Approximate values from a learned model for possibly hypothetical materials (not calculations).

Formula  Functional  Remark  Estimated Tauc optical gap [eV]
amorphous AlGeSe (atomic ratio Al:Ge:Se = 11:55:34)  ML-r2SCAN with HSE06's shift  a learned potential made the glass; this method failed a lab check  0.8
amorphous GeTeSe (atomic ratio Ge:Te:Se = 17:41:42)  ML-r2SCAN with HSE06's shift  a learned potential made the glass; this method failed a lab check  1.0
amorphous Ge28Hf4Ti1.3O66.7  ML-r2SCAN with HSE06's shift  a learned potential made the glass; this method failed a lab check  4.9
amorphous Ta16.8Zr13.7O69.5  ML-r2SCAN with HSE06's shift  a learned potential made the glass; this method failed a lab check  4.8